{"formula": "tetragonal BaSi2", "sg": "I4_1/amd", "case": "(101)-oriented surface", "xc": "ML-r²SCAN", "work function [eV]": 1.94}